{"formula": "rhombohedral LaSc2O3(OH)Se", "sg": "R-3m", "xc": "ML-optB86b-vdW", "mass per unit volume [g/cm³]": 4.85}